Surrogate-model predictions

[ML-estimated HSE06] monoclinic HfO2 (P21/c), arsenic replacing a hafnium atom paired with a lanthanum atom occupying a hafnium site (remark: shallow levels aren't counted): charge transition level (0/-2) below the conduction band minimum = 2.12 eV
[ML-HSE06] rock-salt MgO, Te on O's site next to a vacancy of O (remark: shallow levels aren't counted): transition level below conduction band (+3/+2) = 5.8 eV
[estimated HSE06] sphalerite ZnSe, interstitial Cl next to interstitial Mn (remark: shallow levels aren't counted): energy of the 0/-1 transition below the conduction band bottom = 0.08 eV
[ML-estimated HSE06] β-Ga2O3 (C2/m), Hf in place of one Ga atom paired with substitutional Mo on the Ga sublattice (remark: shallow levels aren't counted): transition level below conduction band (+3/+2) = 2.49 eV
[ML-HSE06] α-Al2O3 (R-3c), P_Al-V_Al complex (remark: shallow levels aren't counted): +1/0 thermodynamic level below the CBM = 7 eV
[estimated HSE06] BN (F-43m), nearest-neighbor pair of a Cr interstitial and a Si atom occupying a B site (remark: shallow levels aren't counted): +1/0 thermodynamic level below the CBM = 1.59 eV
[ML-estimated HSE06] zinc-blende ZnS, Ta_Zn substitution beside substitutional In on the Zn sublattice (remark: shallow levels aren't counted): distance of the +2/+1 level below the conduction band = 0.92 eV
[surrogate HSE06] bixbyite Y2O3, N-on-O substitution as a nearest neighbour of N occupying one O site (remark: shallow levels aren't counted): energy of the +1/0 transition below the conduction band bottom = 2.66 eV
[ML-HSE06] zinc-blende InP, Cu interstitial and the Se-on-P substitution on neighbouring sites (remark: shallow levels aren't counted): +2/0 transition level relative to the CBM (downward) = 0 eV
[ML-HSE06] rhombohedral LaAlO3, P at a site normally held by Al and Mn on the La sublattice side by side (remark: shallow levels aren't counted): +3/+2 thermodynamic level below the CBM = 4.4 eV
[ML-HSE06] alpha-quartz SiO2 (P3221), Mg_Si-Si_i complex (remark: shallow levels aren't counted): distance of the +1/0 level below the conduction band = 4.06 eV
[estimated HSE06] wurtzite AlN, C on N's site next to interstitial Cl (remark: shallow levels aren't counted): transition level below conduction band (+4/+3) = 5.34 eV
[ML-estimated HSE06] hexagonal La2O3 (P-3m1), C_O-Li_La pair (remark: shallow levels aren't counted): transition level below conduction band (+2/0) = 1.9 eV
[surrogate HSE06] bulk 2H-MoS2, Na_Mo substitution paired with a V_S vacancy (remark: shallow levels aren't counted): transition level below conduction band (-1/-2) = 0.53 eV
[ML-HSE06] tetragonal SrTiO3, Zn_Sr-V_Sr pair (remark: shallow levels aren't counted): distance of the 0/-2 level below the conduction band = 2.7 eV